1. HfSiO₄ with a crystalline IrMo metal gate, interfacial oxygen 4.5 nm⁻²: ML-r2SCAN (remark: a learned potential made the glass) work of separation with slabs frozen at the interface geometry 1.59 J/m^2